Machine-learning estimates, not calculations

* monoclinic HfO2 (P21/c), P on Hf's site next to Ta on Hf's site: ML-HSE complex binding energy for P$_{Hf}^{•}$ + Ta$_{Hf}^{•}$ → (P$_{Hf}$-Ta$_{Hf}$)$^{••}$ (> 0 is attractive) 0.19 eV
* α-aluminum(III) oxide, (Cd$_{Al}$–F$_{O}$) defect complex: ML-estimated HSE complex binding energy for Cd$_{Al}^{•}$ + F$_{O}^{•}$ → (Cd$_{Al}$-F$_{O}$)$^{••}$ (> 0 is attractive) -0.06 eV
* 3C-carborundum (F-43m), (In$_{C}$–O$_{i}$) defect complex: estimated HSE complex binding energy for In$_{C}$′ + O$_{i}^{×}$ → (In$_{C}$-O$_{i}$)′ (> 0 is attractive) 0.17 eV